# Properties predicted by machine learning (not simulated directly)

compound & symmetry & method & birefringence at 589 nm \\
\hline
Mg$_2$CdZnO$_4$ & I$\bar{4}$2m, tetragonal & ML-r2SCAN shifted to the HSE06 gap & 0.0182 \\
CsCdRhBr$_6$ & I4/mcm, tetragonal & ML-r2SCAN+rVV10 shifted to the HSE06 gap & 0.057 \\